Estimates for ideal, clean interfaces

ML-estimated r2SCAN+rVV10 gives P63/mmc ZrNi3(0001) on P-3m1 Ag2BaS2(0001) (remark: this method failed a lab check: work of separation) a work per unit area to separate the interface into two free surfaces of 1.91 J/m^2.
ML-estimated r2SCAN+rVV10 gives a P4/mmm TiAlN2(110) [rock salt (100)]/P-6m2 MoC(11-20) junction a work per unit area to separate the interface into two free surfaces of 2.31 J/m^2.